Surrogate-model predictions

| formula | functional | work of separation [J/m²] |
|---|---|---|
| R-3m PtCoO2(11-20) on Fm-3m Al(100) | surrogate r2SCAN+rVV10 | 3.43 |
| orthorhombic SrNbO3(100) covered by bcc W(110) | surrogate r2SCAN+rVV10 | 2.74 |
| tetragonal Na3PaF8(110) covered by monoclinic Zn2V2O7(021) | surrogate r2SCAN+rVV10 | 0.64 |
| I4/mmm Ba2ZrO4(001) on Pnma SrSnO3(010) | surrogate r2SCAN+rVV10 | 2.8 |